Machine-learning estimates for known or invented materials (not simulated directly):

La<sub>2</sub>Zr<sub>3</sub>Al (R-3m, No. 166) by ML-r²SCAN => heat of formation -0.1 eV per atom
ordered BaMg<sub>0.5</sub>Hg<sub>0.5</sub>Sn<sub>2</sub>Se<sub>6</sub> (C2, No. 5) by ML-HSE06 => heat of formation -0.9 eV per atom
CdGaAsS (R3m, No. 160) by ML-r²SCAN => heat of formation -0.6 eV per atom
Ba<sub>2</sub>LuVO<sub>6</sub> (Fm-3m, No. 225) by ML-r²SCAN => heat of formation -3.2 eV per atom
Nd(ClO<sub>4</sub>)<sub>3</sub> (P6<sub>3</sub>/m, No. 176) by ML-r²SCAN => heat of formation -0.6 eV per atom
SrTbAl<sub>2</sub>Zn<sub>2</sub>Ga<sub>3</sub> (P6/mmm, No. 191) by ML-r²SCAN => heat of formation -0.4 eV per atom
Er<sub>3</sub>FeRhSi<sub>4</sub> (P-6, No. 174) by ML-r²SCAN+rVV10 => heat of formation -0.9 eV per atom
ZnMnTe<sub>2</sub> (P-4m2, No. 115) by ML-r²SCAN+rVV10 => heat of formation -0.5 eV per atom